Surrogate-model predictions for real and hypothetical materials (not first-principles results)

With ML-DFT (r2SCAN), we obtain for the (110) face of half-Heusler GdNiBi an ionization energy of 3.62 eV.